Estimates, from a fitted model

Table. ML-estimated ε_∞.
Ca2.55In0.45GaAs3 = 10.1
GaZnY3S7 = 5.8
TaZnS3 = 9.5
Ba2MgAs2 = 8.0
rhombohedral Ga2Ge2SeTe4 [R-3m, No. 166] = 16.1
Hf0.3Y0.7O1.9 = 3.97
Al0.64In0.078Ga0.052Fe0.23N = 5.4
Se0.98S0.02 = 8.6
TbHfTi4O10 = 4.95
Ti3N4 [P63/m] = 12.6
EuSr4B3O10 = 3.06
LiSrN = 5.5
Yb2Mg7As6O25 = 2.88
ReMg2Li4Cs2Br14 = 3.06
orthorhombic NiNb2S5 [Cmcm, No. 63] = 23.0
orthorhombic SbNi2BO6 [Pnma, No. 62] = 3.77